Machine-learning estimates, not calculations

Pm-3m Ti3AlC(100) on Pm-3m BaZrO3(100); estimated r2SCAN+rVV10 (remark: this method failed a lab check: work of separation); work of separation 3.36 J/m²
half-Heusler LiAlGe(110)/hexagonal SrAgP(0001) interface; estimated r2SCAN+rVV10; work of separation 1.35 J/m²
Pm-3m TaIr3(111) on P3121 GaAsO4(0001); estimated r2SCAN+rVV10 (remark: this method failed a lab check: work of separation); work of separation 2.16 J/m²
hexagonal vanadium aluminum carbide (0001)/orthorhombic lanthanum borate (100) interface; estimated r2SCAN+rVV10 (remark: this method failed a lab check: work of separation); work of separation 1.86 J/m²
Fm-3m Ac(111) on Pnma PdSi(101); estimated r2SCAN+rVV10; work of separation 2.59 J/m²
face-centered cubic actinium(100)/monoclinic molybdenum dioxide (010) interface; estimated r2SCAN+rVV10; work of separation 2.76 J/m²
cubic lead fluoride (111)/monoclinic vanadium pentoxide (001) interface; estimated r2SCAN+rVV10; work of separation 0.25 J/m²
3C-Ag(111)/monoclinic Zn3Mo2O9(001) interface; estimated r2SCAN+rVV10 (remark: this method failed a lab check: work of separation); work of separation 0.74 J/m²
hexagonal yttrium disilicide (10-10)/rhombohedral MgAl2Se4(0001) interface; estimated r2SCAN+rVV10 (remark: this method failed a lab check: work of separation); work of separation 0.27 J/m²
hexagonal carbon(0001)/rutile-type iridium oxide (100) interface; estimated r2SCAN+rVV10; work of separation 0.44 J/m²
tetragonal tin(IV) fluoride (001)/tetragonal cadmium silicon arsenide (101) interface; estimated r2SCAN+rVV10; work of separation 0.36 J/m²
Pm-3m PrHg(100) on P63/mcm Zr5Al3C(10-10); estimated r2SCAN+rVV10; work of separation 2.45 J/m²
Fm-3m Au(111) on R-3m RbNdS2(10-14); estimated r2SCAN+rVV10 (remark: this method failed a lab check: work of separation); work of separation 0.75 J/m²
Immm V3B4(001) on Pm-3m YPd3(100); estimated r2SCAN+rVV10; work of separation 5.17 J/m²
Pt(111) on TaN-ended Ta2N(10−11) (ε-Fe2N structure); estimated r2SCAN+rVV10 (remark: this method has passed no lab check, and failed one on pairs that react); work of separation 3.88 J/m²
MoSi-terminated trimolybdenum silicide (001) (A15 structure)–Al3Sc(111) interface; estimated r2SCAN+rVV10 (remark: this method has passed no lab check, and failed one on pairs that react); work of separation 3.16 J/m²
F-43m BAs(100) on Pn-3m Ag2O(100); estimated r2SCAN+rVV10; work of separation 2.48 J/m²
cubic Cu3Au(100)/rhombohedral Sr3P2O8(01-12) interface; estimated r2SCAN+rVV10 (remark: this method failed a lab check: work of separation); work of separation 0.82 J/m²
rhombohedral RbSmO2(0001)/cubic germanium telluride (111) interface; estimated r2SCAN+rVV10; work of separation 0.44 J/m²
lithium oxide (110) (antifluorite structure)–titanium aluminide (101) interface; estimated r2SCAN+rVV10 (remark: this method failed a lab check: a work of adhesion's change between two substrates); work of separation 1.39 J/m²
Pnma PdSi(011) on P42/mnm MoO2(100); estimated r2SCAN+rVV10; work of separation 1.41 J/m²
B3 aluminum antimonide (110)/stannite-type Cu2CdGeTe4(110) interface; estimated r2SCAN+rVV10; work of separation 0.81 J/m²
tetragonal dizirconium silicide (211)/tetragonal lanthanum oxyfluoride (101) interface; estimated r2SCAN+rVV10 (remark: this method failed a lab check: work of separation); work of separation 1.42 J/m²
hexagonal technetium(0001)/orthorhombic titanium monosilicide (210) interface; estimated r2SCAN+rVV10; work of separation 4.24 J/m²